Rough figures, taken from calculations and perturbed at random

approximate HSE06 run on β-Ga2O3, nearest-neighbor pair of interstitial hydrogen and fluorine replacing an oxygen atom finished: transition level above valence band (+2/0) = 3.87 eV